Surrogate-model predictions

{"compound": "ErMg (110)/cubic C (111) junction", "method": "ML-predicted r2SCAN+rVV10", "remark": "this method failed a lab check: work of separation", "ideal work of separation (W_sep) [J/m^2]": 4.16}
{"compound": "As2S3 (010)/CdSnP2 (110) junction", "method": "ML-predicted r2SCAN+rVV10", "ideal work of separation (W_sep) [J/m^2]": 0.35}